Output of a DFT surrogate for real and hypothetical materials (not calculations).

ML-HSE06 predicts that a C atom occupying a Se lattice site (CSe) in Ag2SnTe2Se in Cmc2_1 (remark: further charges may be stable) has an ε(0/-) − Ev of 0.2 eV.
ML-HSE06 gives a W atom occupying a Ta lattice site (WTa) in ordered LiTa0.25Nb0.75O3 in R3 (remark: further charges may be stable) an ε(0/-) − Ev of 4.3 eV.
ML-HSE06 gives a N atom occupying a Te lattice site (NTe) in α-gallium germanium telluride (remark: further charges may be stable) an ε(0/-) − Ev of 0.0 eV.
ML-DD-RSH-CAM predicts that an O-site vacancy (VO) in C18H6Cl6P2O4 in P2_1/c (remark: further charges may be stable) has an ε(0/-) − Ev of 4.1 eV.
ML-DD-RSH-CAM gives a Mg atom occupying an Al lattice site (MgAl) in ScAl3O6 in Cc (remark: further charges may be stable) an ε(0/-) − Ev of 2.1 eV.
ML-r2SCAN with HSE06 band edges gives an Al atom occupying a Ti lattice site (AlTi) in Ti2N2S in P-3m1 (remark: further charges may be stable) an ε(0/-) − Ev of 0.0 eV.
ML-DD-RSH-CAM predicts that a P atom occupying a Se lattice site (PSe) in Ba3InSe4Br in I4/mcm (remark: further charges may be stable) has an ε(0/-) − Ev of 1.7 eV.
ML-HSE06 predicts that Pb on Bi's site in TbBi2O4Br in P4/mmm (remark: further charges may be stable; 4f levels left out) has an ε(0/-) − Ev of 0.5 eV.
ML-r2SCAN with HSE06 band edges gives a N atom occupying an O lattice site (NO) in Ba2Mg(BO3)2 in R-3m (remark: further charges may be stable) an ε(0/-) − Ev of 2.7 eV.
ML-HSE06 gives Sb vacancy in Zn2Ge2SbP3 in C2 (remark: further charges may be stable) an ε(0/-) − Ev of 0.4 eV.
ML-HSE06 gives Li on Zn's site in AgZn2InTe4 in I-42m (remark: further charges may be stable) an ε(0/-) − Ev of 0.0 eV.
ML-r2SCAN with HSE06 band edges gives As on S's site in Ca2MgHgS4 in I-42m (remark: further charges may be stable) an ε(0/-) − Ev of 1.6 eV.
ML-DD-RSH-CAM gives Ta on the Sr site (TaSr) in Sr2Ta2O7 (strontium pyrotantalate) in C2/m (remark: further charges may be stable) an ε(0/-) − Ev of 6.9 eV.
ML-r2SCAN+rVV10 with HSE06 band edges gives a S atom occupying a Cl lattice site (SCl) in LiRhCl4 in P2/m (remark: further charges may be stable) an ε(0/-) − Ev of 2.2 eV.
ML-r2SCAN with HSE06 band edges predicts that a Ca-site vacancy (VCa) in Ca2Mg6ZnN6 in P6_3/mmc (remark: further charges may be stable) has an ε(0/-) − Ev of 0.4 eV.
ML-r2SCAN with HSE06 band edges gives a F atom occupying a S lattice site (FS) in ordered Ba0.5Ca0.5InCu3S4 in P312 (remark: further charges may be stable) an ε(0/-) − Ev of 1.0 eV.